Values estimated by a neural network

We ran ML-HSE on Zn2MoSe4 [P-42m] and found that its electronic contribution to the dielectric constant is 7.28.